# Values estimated by a neural network (not simulated directly)

cubic Be17Mg12O29 (F-43m), temperature: 300 K by ML-DFT (r2SCAN) => isotopically pure lattice thermal conductivity 28.5 W/(m K)
rhombohedral Ca3O8Ag (R3m) by ML-DFT (r2SCAN) => formation energy -1.50 eV per atom
cubic Sr2Sb2O7 (Fd-3m) by ML-r²SCAN+rVV10 => bulk modulus 162 GPa
CaC2O4 (Pmna), Cl on O's site by ML-hybrid DFT (HSE06) (remark: further charges may be stable) => transition level above valence band (+1/0) 2.73 eV
TbAgSe2 (I41md) by ML-DFT (r2SCAN) => static dielectric constant 20.9
amorphous hafnium magnesium titanium oxide (Mg/(Hf+Mg+Ti) = 0.45, Ti/(Hf+Mg+Ti) = 0.05) by ML-r²SCAN+rVV10 (remark: a learned potential made the glass) => Young's modulus 140 GPa
BaMg2N2 (P-3m1), (10-12) surface, from the bulk band edges by ML-hybrid DFT (HSE06) => ionization potential 3.04 eV
orthorhombic Nb6Co9Ni3Sb4Rh (Cmc21) by ML-DFT (r2SCAN) => predicted band gap 0.00 eV
interface between AuAl2 and GaP(110) by ML-DFT (r2SCAN) => interface energy 1.00 J/m²
monoclinic Mn6PbBa7O20 (Cm) by ML-hybrid DFT (HSE06) => formation energy -2.31 eV per atom
amorphous Cr72Ta14Hf14 by ML-DFT (r2SCAN) (remark: a learned potential made the glass) => density 9.77 g/cm³
Pr2MgO4 (I4/mmm) by ML-DFT (r2SCAN) => bulk modulus 156 GPa
monoclinic Ga5Mn (C2/m) by ML-DFT (r2SCAN) => plasma frequency 4.30 eV
Ba3LaIr4O12 (Cmmm) by ML-DFT (r2SCAN) => formation energy -1.91 eV per atom
Ca3VN3(001) grown on Lu2WO6(100) by ML-r²SCAN+rVV10 (remark: this method failed a lab check) => work of separation 1.70 J/m²
Al0.5625Ga0.4375As0.9375P0.0625/CdS heterojunction grown on GaAs(001) by ML-HSE06 + SOC (remark: this method failed a lab check) => electron barrier from the first layer into the second -1.05 eV
cubic Y2Zr2GeSn2Se (P23) by ML-DFT (r2SCAN) => shear modulus 47.8 GPa
monoclinic RuCo47Si23B (Pm) by ML-DFT (r2SCAN) => predicted band gap 0.00 eV
pyrochlore-type Zr2La2O7, Se substitutional on La by ML-hybrid DFT (HSE06) (remark: further charges may be stable) => transition level above valence band (+1/0) 2.67 eV
interface between LaRh3 and InAs(110) by ML-r²SCAN with HSE06 band edges (remark: this method failed a lab check) => electron barrier -0.48 eV
rhombohedral CdZnTeSe (R3m) by ML-r²SCAN+rVV10 (remark: without LO-TO splitting) => highest zone-center phonon frequency 196 cm⁻¹
ZrTi2N (P63/mmc), (10-10) surface by ML-DFT (r2SCAN) => work function 3.82 eV
amorphous ZrO2 with a crystalline Mo3Rh overlayer by ML-DFT (r2SCAN) (remark: a learned potential made the glass) => unrelaxed work of separation 2.86 J/m²
Co alloyed with Zr (T = 800 K) by ML-DFT (r2SCAN) => free energy of segregation to grain boundaries -0.97 eV